We used a machine-learned model to estimate what the named method would give for every value below; these are not calculations or measurements. Some random noise has been added.

We consider Cl substituting for O adjacent to substitutional H on the O site in zircon, ZrSiO4, for which the ML-HSE06 pair binding energy (energy of the isolated neutral defects minus that of the neutral pair) is 3.0 eV.
For La2O3(0001) (A-type sesquioxide structure) covered first with Si at a coverage of 0.17 ML and then with Cr(110) (remark: not checked against measurements), we find the ML-r2SCAN relaxed separation work to be 1.4 J/m2.
For Pd(111) on HfO2(210) (polar orthorhombic hafnia structure) with 10.5 atoms of B per square nanometre trapped beneath the film (remark: not checked against measurements), the relaxed interfacial work of separation expected from ML-r2SCAN is 1.3 J/m².
Density functional theory with ML-r2SCAN+rVV10 puts the relaxed adhesion energy (work per area to split the interface, minimized over which surface keeps the impurity) for an overlayer of Pt3Sn(111) on fluorite-type CaF2(111) with Cl at a dose of 1.3e15 cm^-2 at the buried interface (remark: this method failed a lab check: a work of adhesion's change between two substrates) at 0.52 J/m².
Here the segregation energy for In substituting for Ge at the Ge(110) face beneath a layer of AuGa (relaxed from COD 9008926) (remark: an idealized interface) is given by ML-r2SCAN as -0.1 eV.
For a single F atom replacing Si as a nearest neighbour of Ru occupying one Si site in Si, we find the ML-HSE06 neutral-pair binding energy to be 2.62 eV.
